non-crystalline Sb₅₉Te₂₇S₁₄
functional: ML-r2SCAN+rVV10
remark: a learned potential made the glass
Young's modulus of elasticity: 24.7 GPa

Mg₂CoGe₂ (#12)
functional: ML-PBEsol+SOC
resistivity ρ at 300 K: 39.7 micro-ohm cm

amorphous Si84W16 oxynitride with 46% N
functional: ML-r²SCAN
remark: a learned potential made the glass
static dielectric constant: 7.37

La6As5F (C2/m)
functional: ML-r2SCAN+rVV10
G: 41.7 GPa